Throughout this document, values are a machine-learned model's estimates of what the named functional would produce, not calculations or measurements. Some random noise has been added.

Using estimated r2SCAN, we find that the best-site segregation energy for Be on a host lattice site at the junction of VSi2 (CrSi2 type) and Si(110) (remark: an idealized interface) is -1.66 eV.
As for the Tl/Si(001) interface with Ta at an interstitial site (remark: an idealized interface), the dopant segregation energy with estimated r2SCAN comes out at -1.21 eV.
[estimated r2SCAN] The bulk-to-interface transfer energy (dopant energy at the best interface site minus that in the semiconductor) for the Ni interstitial located at the Si(001)/Mg boundary (remark: an idealized interface) is -1.3 eV.
For a system consisting of one N atom in place of a host Si atom at the interface between amorphous Sc0.9Al0.1O1.5 and Si(001) (remark: an idealized interface; a learned potential made the glass), the estimated r2SCAN interfacial dopant segregation energy is -1.46 eV.
Within estimated r2SCAN, the dopant segregation energy (positive if the dopant prefers the semiconductor interior to every interface site) for one Mg atom in place of a host Si atom at the interface of Si(001) with an overlayer of Cr3Si (remark: an idealized interface) comes to about -4.00 eV.
Using estimated r2SCAN, we find that the dopant segregation energy for Mg substituting for Si placed at the Mo3Ge (A15)-on-SiGe(110) interface (remark: an idealized interface) is -2.0 eV.
The estimated r2SCAN number for the segregation energy per dopant atom of one Si atom in place of a host Ge atom at the interface that Ge(001) forms with YB2 (remark: an idealized interface) is about 0.0 eV.
Within estimated r2SCAN, the segregation energy for substitutional S at an interface site in the TaB/Si(110) stack (remark: an idealized interface) comes to -2.3 eV.
In this work, the segregation energy (dopant energy at the best interface site minus that inside the semiconductor) for the Rh (fcc)/Si(111) heterointerface hosting a single Zr interstitial (remark: an idealized interface) at the estimated r2SCAN level is -3.4 eV.
